Surrogate-model predictions

With ML-predicted HSE06 hybrid DFT, we obtain for a pair made of a Ni interstitial and a Ta atom occupying a Hf lattice site in monoclinic HfO2 in P2_1/c a pair binding energy (isolated defects minus complex) for neutral defects of 0.41 eV. Calculations on Li on Zr's site next to interstitial vanadium (V, which isn't a vacancy) in monoclinic ZrO2 in P21/c with ML-HSE06 hybrid DFT yield a pair binding energy (isolated defects minus complex) for Fermi level at the host's own trapped hole's level of 0.74 eV. With estimated HSE06 hybrid DFT, we obtain for N on O's site next to Nb on Si's site in alpha-quartz SiO2 in P3221 a pair binding energy (isolated defects minus complex) for N_O (q = +1) + Nb_Si (q = +1) -> (N_O-Nb_Si) (q = +2) of -1 eV. Calculations on a pair made of a P-on-In antisite and a Hf atom occupying an In lattice site in zinc-blende InP in F-43m with ML-estimated HSE06 hybrid DFT yield a pair binding energy (isolated defects minus complex) for EF at the CBM of 0.27 eV.